{"compound": "Ge2 Se3", "space_group": "No. 11", "method": "ML-r²SCAN", "product of resistivity and electron mean free path along the most favourable axis [×10⁻¹⁶ Ω m²]": 97}
{"compound": "V2Ru4Pt3", "space_group": "C2/m", "method": "ML-r²SCAN", "product of resistivity and electron mean free path along the most favourable axis [×10⁻¹⁶ Ω m²]": 9}
{"compound": "Ga12 In1 Ni3", "space_group": "No. 123", "method": "ML-r²SCAN", "product of resistivity and electron mean free path along the most favourable axis [×10⁻¹⁶ Ω m²]": 9}
{"compound": "Al18 Bi2 Cu3 Sb4", "space_group": "No. 12", "method": "ML-r²SCAN", "product of resistivity and electron mean free path along the most favourable axis [×10⁻¹⁶ Ω m²]": 14}
{"compound": "BaSc6", "space_group": "Pnma", "method": "ML-r²SCAN", "product of resistivity and electron mean free path along the most favourable axis [×10⁻¹⁶ Ω m²]": 31}
{"compound": "Ge2 Ni9 Pt1", "space_group": "No. 123", "method": "ML-r²SCAN", "product of resistivity and electron mean free path along the most favourable axis [×10⁻¹⁶ Ω m²]": 11}
{"compound": "Ga11 Tl3", "space_group": "No. 71", "method": "ML-r²SCAN", "product of resistivity and electron mean free path along the most favourable axis [×10⁻¹⁶ Ω m²]": 11}
{"compound": "Fe8 Hf1 Ta3", "space_group": "No. 156", "method": "ML-r²SCAN", "product of resistivity and electron mean free path along the most favourable axis [×10⁻¹⁶ Ω m²]": 16}
{"compound": "TaNbAlCo3", "space_group": "P21/m", "method": "ML-r²SCAN", "product of resistivity and electron mean free path along the most favourable axis [×10⁻¹⁶ Ω m²]": 20}
{"compound": "Co1 Pt1 Se4", "space_group": "No. 12", "method": "ML-r2SCAN+rVV10", "product of resistivity and electron mean free path along the most favourable axis [×10⁻¹⁶ Ω m²]": 18}
{"compound": "B2 C1 Ho1 Zn2", "space_group": "No. 139", "method": "ML-r²SCAN", "product of resistivity and electron mean free path along the most favourable axis [×10⁻¹⁶ Ω m²]": 13}
{"compound": "Hf1 Ir2 Ta1", "space_group": "No. 123", "method": "ML-r²SCAN", "product of resistivity and electron mean free path along the most favourable axis [×10⁻¹⁶ Ω m²]": 8}